Machine-learning estimates, not calculations

- gallium antimonide, nitrogen diffusing interstitially, doubly negative: ML-DFT-r2SCAN migration barrier 1.14 eV
- orthorhombic disilicon dinitride oxide (Cmc2_1), ruthenium diffusing interstitially, orthorhombic, triply positive: ML-estimated DFT-r2SCAN migration barrier 0.95 eV